Crystal	Functional	Work of adhesion W_adh for rigid separation [J/m2]
copper (110)/ML germanium monosulfide contact	ML-r2SCAN+rVV10	1.72
osmium (10-10)/ML arsenene contact	ML-r2SCAN+rVV10	3.22
nickel ditelluride/ML hafnium diselenide contact	ML-r2SCAN+rVV10	0.28
osmium (0001)/ML bismuth oxychloride contact	ML-r2SCAN+rVV10	0.46